All values below are estimates from a machine-learned model of what the named method would give, not calculations or measurements. Some random noise has been added.

For a system consisting of the interface between Pt(111) and SnO2(101) containing F at a coverage of 0.18 ML (remark: not checked against measurements), the ML-estimated r2SCAN meta-GGA work of adhesion (energy per area to part the interface into relaxed surfaces, leaving the impurity where the energy is lower) is 1.34 J m-2.
Next is a single Sn atom replacing Si sitting between the W film and the SiGe(110) surface (remark: an idealized interface), where ML-estimated r2SCAN meta-GGA puts the segregation energy (best interface site versus semiconductor bulk, negative values favour pile-up) at about 0.0 eV.
Within ML-estimated HSE06 hybrid DFT, the neutral-interstitial binding energy for an extra F atom between lattice sites trapped by the vacancy-centred Te2V cluster in elemental silicon (Si) comes to 2.6 eV.
[ML-estimated HSE06 hybrid DFT] The pairing energy (isolated neutral defects minus neutral pair, positive if bound) for single-layer MoS2 containing the V_S defect and an adsorbed Co atom as nearest neighbours is 2.1 eV.
The short answer is that the ML-estimated r²SCAN+rVV10 relaxed adhesion energy (work per area to split the interface, minimized over which surface keeps the impurity) for the Rh(111)/TiSi(110) boundary decorated with F impurities at 8.1e14 cm⁻² (remark: this method has passed no lab check, and failed one on pairs that react) is 3.0 J m-2.
Going by ML-estimated r2SCAN meta-GGA, the dopant segregation energy (best interface site relative to the semiconductor interior, negative if the interface is preferred) for an extra Ru atom between lattice sites sitting between the SnO2 film and the Si(001) surface (remark: an idealized interface; a learned potential made the glass) should be -0.9 eV.
Here the incremental interstitial binding energy for the defect in diamond cubic elemental silicon (Fd-3m) made by adding one Sc atom in an interstitial position to a dopant-vacancy complex of composition Sb2V (remark: all defects neutral) is given by ML-estimated HSE06 hybrid DFT as about 2.83 eV.
The ML-estimated r²SCAN+rVV10 relaxed work of separation (cost per unit area of detaching the film, with the impurity on the more favourable face) for a film of Ir(001) on IrO2(101) with a sheet density of 8.8e14 C atoms per cm² at the interface (remark: this method has passed no lab check, and failed one on pairs that react) is about 2.68 J m-2.
Here the dopant segregation energy for a substitutional Mg atom where Al0.9Mg0.1O1.45 meets SiGe(001) (remark: an idealized interface; a learned potential made the glass) is given by ML-estimated r2SCAN meta-GGA as -1.2 eV.
Using ML-estimated r2SCAN meta-GGA, we find that the dopant segregation energy for the Er5Si3/Si(001) interface with Nb at an interstitial site (remark: an idealized interface) is -2.2 eV.
The ML-estimated HSE06 hybrid DFT prediction for the complex binding energy (neutral pair from neutral constituents, positive if bound) of the Mn_Si-W_i complex in Si2N2O (Cmc2_1) is 6.2 eV.
[ML-estimated r2SCAN meta-GGA] The impurity-modified work of separation for Al3Sc(111) deposited over 3.7e14 F atoms per square centimetre on Ta2C(0001) (remark: not checked against measurements) is 2.1 J m-2.
Modelling interstitial O at the Si(001) face beneath a layer of CaGe (remark: an idealized interface) with ML-estimated r2SCAN meta-GGA, one finds that the segregation energy (final minus initial energy as the dopant leaves the semiconductor interior for the best interface site) is about -1.9 eV.
For the bulk-to-interface segregation energy of one Be atom in place of a host Si atom at the boundary between Si(001) and a film of Sc0.9Al0.1O1.5 (remark: an idealized interface; a learned potential made the glass), ML-estimated r2SCAN meta-GGA yields -0.5 eV.
We report the ML-estimated HSE06 hybrid DFT stepwise interstitial binding energy for one C atom in an interstitial position held at the vacancy-dopant cluster Sb2V in Si (remark: all defects neutral) as 3.9 eV.
The ML-estimated r2SCAN meta-GGA data give the best-site segregation energy (interface minus semiconductor interior) for Ag (fcc) on Ge(001) with the Au_i defect at the interface (remark: an idealized interface) as -1.89 eV.
